Neural-network predictions for known or invented materials:

Compound, Space group, Theory, Theoretical maximum power conversion efficiency of a 0.5 μm thick solar cell from direct absorption [%]
Fr2AuPS4, Pbcm, ML-r²SCAN+rVV10 shifted to the HSE06 gap, 2